Estimates for ideal, clean interfaces

R-3m Ca2PI(10-14) on P-4m2 InGaP2(100) [zincblende (110)] was studied in ML-estimated r2SCAN+rVV10, where its interface separation energy equals 0.6 J m-2.
manganese aluminum (001) (P4/mmm) on CaZn2As2(0001) (P-3m1) was studied in ML-estimated r2SCAN+rVV10 (remark: this method failed a lab check: work of separation), where its interface separation energy equals 1.98 J m-2.
Within ML-estimated r2SCAN+rVV10, barium hydride (100) (Pnma) on SrCuAs(10-12) (P63/mmc) is found to have an interface separation energy of 1.02 J m-2.
Within ML-estimated r2SCAN+rVV10, strontium hafnate (010) (Pnma) on lead titanate (110) (Pm-3m) is found to have an interface separation energy of 1.6 J m-2.